# Surrogate-model predictions for materials that may not exist (not simulated directly)

When monoclinic C₃H₅N₉O₃ in P2₁ is calculated with ML-DFT-PBEsol, the static dielectric constant is 4.42.